Estimates, from a fitted model

Columns: ML-estimated band gap [eV]; ML-estimated bulk modulus [GPa]
Br3Cu2Rb 3.75, 15.9
CoGe4As4 0.65, 76
Bi0.04Te0.036O0.024Pb0.98Se0.98 0.26, 51
BaS4Se2Sn2Tl2 1.88, 24.4
K2O3 [P21/c] 1.91, 30.4
NdNa(TeO4)2 3.40, 95
RuS3 1.43, 105
YbAsPt3S4F6 1.63, 46.6
Fe2H7O8V 2.14, 58
Zn0.38Ga0.7S0.3P0.62 2.18, 78
BiLiSe2 0.21, 40.4
CrCs2CuS4 1.32, 22.0
BaO11P3RbZn2 5.42, 47.4
MnNd2NiO6 double perovskite 1.46, 170
NaB5SrO9 4.88, 44.3
BrHg3PRb4 1.29, 15.2
Cs2Sn0.89In0.02I5.98 1.23, 10.4
CsSm(SeO3)2 4.70, 31.4
BaAg2SnS3.2Se0.8 1.72, 36.5
Bi4HgTe7 0.21, 39.0
MoS3 1.55, 35.5
BaAlVO5 2.95, 74
Sr0.8Pb0.2Se 2.05, 47.5
Zn0.8Ca0.2O 3.50, 119